About these data: all values are estimated by a machine-learned model of the named method and are neither calculated nor measured. Some random noise has been added.

Note on the Ta_i–Nb_i pair in tungstenite (WS2) (P63/mmc): binding energy (positive if they attract) (between neutral defects) with surrogate hybrid DFT (HSE06) is 0.85 eV.
If surrogate DFT (r2SCAN) is used for interstitial Ni at the buried interface of Ca (fcc)-covered SiGe(110) (remark: an idealized interface), the resulting segregation energy (negative when the best interface site is more stable than a site inside the semiconductor) is -1.0 eV.
Checked the surrogate DFT (r2SCAN) work of separation (relaxed separated slabs minus the joined interface, per unit area, with the impurity on its preferred side) for W(110) on TiSi-terminated Ti₅Si₃(101̄1) with 2/3 ML of H trapped beneath the film (remark: not checked against measurements) and got about 2.87 J m⁻².
In the surrogate DFT (r2SCAN) description of an extra N atom between lattice sites located at the Si(111)/Pt₂Ge (Fe2P type) boundary (remark: an idealized interface), the segregation energy (final minus initial energy as the dopant leaves the semiconductor interior for the best interface site) is -1.3 eV.
With exchange and correlation described by surrogate hybrid DFT (HSE06), the complex binding energy (neutral defects, positive = bound) for Cr on Si's site next to Sn on Ge's site in zinc-blende SiGe (F-43m, an ordered alloy) is 0.0 eV.
The work of separation after relaxation that surrogate DFT (r2SCAN) assigns to Ta(110) on TiN(001) with 2.2 atoms/nm² of Cr trapped beneath the film (remark: not checked against measurements) is 2.5 J m⁻².
Density functional theory with surrogate hybrid DFT (HSE06) puts the binding energy (positive if they attract) (between neutral defects) for substitutional Ru paired with interstitial W in C (Fd-3m) at 3.8 eV.
Density functional theory with surrogate DFT (r2SCAN) puts the bulk-to-interface segregation energy for S at a site normally held by Si at the junction of V₃Ge and Si(111) (remark: an idealized interface) at -3.0 eV.
For the overall cluster binding energy (all species neutral, positive when more stable than the fully separated parts) of a vacant site bordered by two Ge and one Se in substitutional positions in diamond cubic silicon (Fd-3m, No. 227), surrogate hybrid DFT (HSE06) yields 3.9 eV.
Result for Cl on O's site next to Ti on Ge's site in alpha-quartz GeO2 (P3121), surrogate hybrid DFT (HSE06) level, binding energy of the complex (positive means attraction) for neutral pair from neutral constituents: about 1.68 eV.
With exchange and correlation described by surrogate DFT (r2SCAN), the relaxed adhesion energy (work per area to split the interface, minimized over which surface keeps the impurity) for TiSi(210) coated with Sb(0001), with N impurities at 1.1e15 cm⁻² at the boundary (remark: not checked against measurements) is 0.40 J m⁻².
The value we adopt for the surrogate DFT (r2SCAN) work of separation (relaxed, with the impurity staying on whichever surface gives the lower energy) of the Cr(110)/Si₂N₂O(010) boundary decorated with 3.5 atoms/nm² of Cr (remark: not checked against measurements) is 2.8 J m⁻².
Surrogate hybrid DFT (HSE06) predicts the binding energy (positive if they attract) (between neutral defects) for the Fe–P complex (Fe$_\text{Ge}$–P$_\text{Si}$) in zinc-blende SiGe (F$\bar{4}$3m, long-range-ordered alloy) to be 2.47 eV.
The value we adopt for the surrogate DFT (r2SCAN) relaxed interfacial work of separation of an overlayer of Cr(110) on VN(110) with an amount of Zr equivalent to 0.25 ML at the buried interface (remark: not checked against measurements) is 2.52 J m⁻².
